Estimated by a model fitted to DFT

{"formula": "Ta2C(01-11)/CuPN2(110) stack", "xc": "ML-estimated r²SCAN+rVV10", "remark": "this method failed a lab check: work of separation", "ideal work of separation (W_sep) [J m-2]": 3.3}
{"formula": "Cu3TaS4(110)/NaMgF3(001) stack", "xc": "ML-estimated r²SCAN+rVV10", "ideal work of separation (W_sep) [J m-2]": 0.6}
{"formula": "P6/mmm NbB2(10-11) on I41/amd Mo2N(001)", "xc": "ML-estimated r²SCAN+rVV10", "ideal work of separation (W_sep) [J m-2]": 3.2}
{"formula": "YH2(110)/MoP(10-11) stack", "xc": "ML-estimated r²SCAN+rVV10", "ideal work of separation (W_sep) [J m-2]": 2.3}
{"formula": "TbMg(110)/YRh2(110) stack", "xc": "ML-estimated r²SCAN+rVV10", "ideal work of separation (W_sep) [J m-2]": 3.3}
{"formula": "UO3(100)/KMgF3(100) stack", "xc": "ML-estimated r²SCAN+rVV10", "ideal work of separation (W_sep) [J m-2]": 0.7}
{"formula": "Fd-3m HfW2(110) on Pnma La2TiO5(001)", "xc": "ML-estimated r²SCAN+rVV10", "remark": "this method failed a lab check: work of separation", "ideal work of separation (W_sep) [J m-2]": 2.3}
{"formula": "Pd2Ge(10-10)/Fe(110) stack", "xc": "ML-estimated r²SCAN+rVV10", "ideal work of separation (W_sep) [J m-2]": 3.7}
{"formula": "I4/mcm Mo2B(001) on I4/mmm WSi2(110)", "xc": "ML-estimated r²SCAN+rVV10", "ideal work of separation (W_sep) [J m-2]": 4.9}
{"formula": "CuAl2(101)/AuSn(0001) stack", "xc": "ML-estimated r²SCAN+rVV10", "ideal work of separation (W_sep) [J m-2]": 2.5}
{"formula": "Cu(100)/ZrRh3(110) stack", "xc": "ML-estimated r²SCAN+rVV10", "ideal work of separation (W_sep) [J m-2]": 3.5}
{"formula": "V(100)/Ge2As2Te5(0001) stack", "xc": "ML-estimated r²SCAN+rVV10", "remark": "this method failed a lab check: work of separation", "ideal work of separation (W_sep) [J m-2]": 2.6}
{"formula": "Ti3Ge(110)/CoSi(110) stack", "xc": "ML-estimated r²SCAN+rVV10", "ideal work of separation (W_sep) [J m-2]": 3.1}
{"formula": "TiH2(101)/TaB2(10-11) stack", "xc": "ML-estimated r²SCAN+rVV10", "ideal work of separation (W_sep) [J m-2]": 2.4}
{"formula": "P63/mmc Zr3Al3C5(0001) on I-42d AgAlS2(101)", "xc": "ML-estimated r²SCAN+rVV10", "remark": "this method failed a lab check: work of separation", "ideal work of separation (W_sep) [J m-2]": 1.7}
{"formula": "SrMg2Bi2(0001)/cubic CuI(110) stack", "xc": "ML-estimated r²SCAN+rVV10", "ideal work of separation (W_sep) [J m-2]": 0.5}
{"formula": "LaRh(001)/HoS(100) stack", "xc": "ML-estimated r²SCAN+rVV10", "ideal work of separation (W_sep) [J m-2]": 1.5}
{"formula": "hexagonal YSi2(11-20)/TbPO4(100) stack", "xc": "ML-estimated r²SCAN+rVV10", "remark": "this method failed a lab check: work of separation", "ideal work of separation (W_sep) [J m-2]": 0.7}
{"formula": "TiSi(001)/MgI2(0001) stack", "xc": "ML-estimated r²SCAN+rVV10", "remark": "this method failed a lab check: work of separation", "ideal work of separation (W_sep) [J m-2]": 0.4}
{"formula": "MgAl2O4(100)/Ba3V2O8(01-15) stack", "xc": "ML-estimated r²SCAN+rVV10", "ideal work of separation (W_sep) [J m-2]": 1.6}
{"formula": "CoSn2(100)/Nb(110) stack", "xc": "ML-estimated r²SCAN+rVV10", "ideal work of separation (W_sep) [J m-2]": 2.6}
{"formula": "HoTe(100)/hexagonal CdSe(10-10) stack", "xc": "ML-estimated r²SCAN+rVV10", "remark": "this method failed a lab check: work of separation", "ideal work of separation (W_sep) [J m-2]": 0.7}
{"formula": "ScTe(10-13)/CuAu(110) stack", "xc": "ML-estimated r²SCAN+rVV10", "ideal work of separation (W_sep) [J m-2]": 2.1}
{"formula": "MnAs(10-10)/MoN(10-11) stack", "xc": "ML-estimated r²SCAN+rVV10", "ideal work of separation (W_sep) [J m-2]": 2}
{"formula": "Pm-3m LaZn(110) on P63/mmc Ti3AlC2(0001)", "xc": "ML-estimated r²SCAN+rVV10", "ideal work of separation (W_sep) [J m-2]": 2.7}
{"formula": "ThIr5(11-21)/Ga(100) stack", "xc": "ML-estimated r²SCAN+rVV10", "ideal work of separation (W_sep) [J m-2]": 3.7}
{"formula": "Nb2GaC(10-10)/WC(10-10) stack", "xc": "ML-estimated r²SCAN+rVV10", "ideal work of separation (W_sep) [J m-2]": 2.9}
{"formula": "ThIr5(0001)/ScB12(111) stack", "xc": "ML-estimated r²SCAN+rVV10", "ideal work of separation (W_sep) [J m-2]": 6.5}
{"formula": "V(100)/Ni2B(110) stack", "xc": "ML-estimated r²SCAN+rVV10", "ideal work of separation (W_sep) [J m-2]": 4.9}
{"formula": "LaCu2(0001)/Os(10-10) stack", "xc": "ML-estimated r²SCAN+rVV10", "ideal work of separation (W_sep) [J m-2]": 3.9}
{"formula": "TaSi2(10-10)/KZnF3(110) stack", "xc": "ML-estimated r²SCAN+rVV10", "remark": "this method failed a lab check: work of separation", "ideal work of separation (W_sep) [J m-2]": 1.2}
{"formula": "Ga3PO7(11-20)/RbCl(100) stack", "xc": "ML-estimated r²SCAN+rVV10", "ideal work of separation (W_sep) [J m-2]": 1.2}